Surrogate-model predictions

cubic BaSnO$_{3}$ (100)/trigonal SrZn$_{2}$As$_{2}$ (10$\bar{1}$1) interface by surrogate r²SCAN+rVV10 → work of separation 1.57 J/m²
Fm-3m ScSe(100) on Pm-3m HoMg(100) by surrogate r²SCAN+rVV10 → work of separation 1.75 J/m²
tetragonal Mo$_{5}$Si$_{3}$ (100)/trigonal Ti$_{6}$O (10$\bar{1}$0) interface by surrogate r²SCAN+rVV10 → work of separation 5.15 J/m²
cubic La$_{2}$Hf$_{2}$O$_{7}$ (110)/cubic GaN (110) interface by surrogate r²SCAN+rVV10 → work of separation 1.02 J/m²
Pnma LaBO3(101) on Pm-3m K3AuO(100) by surrogate r²SCAN+rVV10 → work of separation 0.64 J/m²
hexagonal CaAgAs (10$\bar{1}$0)/trigonal SrZn$_{2}$As$_{2}$ (0001) interface by surrogate r²SCAN+rVV10 → work of separation 1.47 J/m²
monoclinic TaSb$_{2}$ (10$\bar{1}$)/fcc Pt (111) interface by surrogate r²SCAN+rVV10 → work of separation 2.49 J/m²
hexagonal Pt$_{2}$B (0001)/trigonal HfS$_{2}$ (0001) interface by surrogate r²SCAN+rVV10 (remark: this method failed a lab check: work of separation) → work of separation 1.18 J/m²
WC-type MoP (10$\bar{1}$0)/tetragonal Zr$_{9}$S$_{2}$ (001) interface by surrogate r²SCAN+rVV10 → work of separation 3.96 J/m²
orthorhombic PtGe$_{2}$ (110)/tetragonal Rb$_{2}$HgO$_{2}$ (101) interface by surrogate r²SCAN+rVV10 (remark: this method failed a lab check: work of separation) → work of separation 0.46 J/m²
cubic CsF (100)/tetragonal Ga$_{2}$Te$_{5}$ (121) interface by surrogate r²SCAN+rVV10 → work of separation 0.24 J/m²
Fd-3m Bi2Ir2O7(110) on C2/m CuAl(001) by surrogate r²SCAN+rVV10 → work of separation 3.23 J/m²